Output of a DFT surrogate for materials that may not exist (not calculations).

Calculations on Ca4U3O10 (space group C2) with ML-r2SCAN+U shifted to the HSE06 gap yield an ideal solar cell efficiency for a 0.5 μm thick absorber with direct absorption only of 14.4 %.

Calculations on K2S3Sc (space group C2/c) with ML-r2SCAN+rVV10 shifted to the HSE06 gap yield an ideal solar cell efficiency for a 0.5 μm thick absorber with direct absorption only of 4.0 %.

With ML-r2SCAN shifted to the HSE06 gap + SOC, we obtain for BiO9P3 (space group C2221) an ideal solar cell efficiency for a 0.5 μm thick absorber with direct absorption only of 0.0 %.

Calculations on O6PtRb2Tl2 (space group C2/m) with ML-r2SCAN shifted to the HSE06 gap yield an ideal solar cell efficiency for a 0.5 μm thick absorber with direct absorption only of 5.0 %.

Calculations on Br8Fe2HgTl (space group P31c) with ML-r2SCAN+U+rVV10 shifted to the HSE06 gap yield an ideal solar cell efficiency for a 0.5 μm thick absorber with direct absorption only of 19.5 %.

Calculations on Ag8B2Cs8F36Mg7 (space group Fmm2) with ML-r2SCAN shifted to the HSE06 gap yield an ideal solar cell efficiency for a 0.5 μm thick absorber with direct absorption only of 0.0 %.

With ML-r2SCAN shifted to the HSE06 gap, we obtain for Cu2LiPSe4 (space group I-4) an ideal solar cell efficiency for a 0.5 μm thick absorber with direct absorption only of 24.4 %.

With ML-r2SCAN+rVV10 shifted to the HSE06 gap, we obtain for CaGeTe2 (space group R-3m) an ideal solar cell efficiency for a 0.5 μm thick absorber with direct absorption only of 20.1 %.

Calculations on C16H14O6Cu (space group P21) with ML-r2SCAN+rVV10 shifted to the HSE06 gap yield an ideal solar cell efficiency for a 0.5 μm thick absorber with direct absorption only of 0.5 %.

Calculations on SmCuO2 (space group R-3m) with ML-r2SCAN shifted to the HSE06 gap yield an ideal solar cell efficiency for a 0.5 μm thick absorber with direct absorption only of 0.1 %.

With ML-r2SCAN+rVV10 shifted to the HSE06 gap, we obtain for F10Se2Sr (space group C2/c) an ideal solar cell efficiency for a 0.5 μm thick absorber with direct absorption only of 0.0 %.

Calculations on AgUO3Br (space group P21/m) with ML-r2SCAN shifted to the HSE06 gap + SOC yield an ideal solar cell efficiency for a 0.5 μm thick absorber with direct absorption only of 12.2 %.

Calculations on PbCdS2 (space group P3m1) with ML-r2SCAN+rVV10 shifted to the HSE06 gap yield an ideal solar cell efficiency for a 0.5 μm thick absorber with direct absorption only of 15.3 %.

With ML-r2SCAN shifted to the HSE06 gap, we obtain for As7Li3 (space group P212121) an ideal solar cell efficiency for a 0.5 μm thick absorber with direct absorption only of 18.8 %.

Calculations on BiNb3O24P6 (space group P1) with ML-r2SCAN+U shifted to the HSE06 gap yield an ideal solar cell efficiency for a 0.5 μm thick absorber with direct absorption only of 0.1 %.

With ML-r2SCAN+rVV10 shifted to the HSE06 gap, we obtain for Mg2AlGaN2O2 (space group P-1) an ideal solar cell efficiency for a 0.5 μm thick absorber with direct absorption only of 0.4 %.